Values estimated by a neural network for real and hypothetical materials

La2O3/Sc2O3-doped Al2O3 glass (11 mol% La2O3 and 3 mol% Sc2O3) by ML-r2SCAN+rVV10 (remark: a learned potential made the glass) => average cation CN 4.9
Ga2O3-SrO glass (molar ratio 51.5:48.5) by ML-r2SCAN+rVV10 (remark: a learned potential made the glass) => average cation CN 5.0
SiO2-doped HfO2 glass (14 mol% SiO2) by ML-r2SCAN+rVV10 (remark: a learned potential made the glass) => average cation CN 6.1
amorphous Ta50Mo30Sr20 oxide by ML-r2SCAN+rVV10 (remark: a learned potential made the glass) => average cation CN 5.8
HfO2-GeO2-La2O3 glass (molar ratio 56.8:37.9:5.3) by ML-r2SCAN+rVV10 (remark: a learned potential made the glass) => average cation CN 5.7
Hf0.46Al0.32Si0.11Zr0.11O0.74N0.74 glass by ML-r2SCAN+rVV10 (remark: a learned potential made the glass) => average cation CN 5.2
HfO2-GeO2-Ta2O5 glass (molar ratio 80.2:15.6:4.2) by ML-r2SCAN+rVV10 (remark: a learned potential made the glass) => average cation CN 6.1
amorphous Ta66La34 oxide by ML-r2SCAN+rVV10 (remark: a learned potential made the glass) => average cation CN 6.4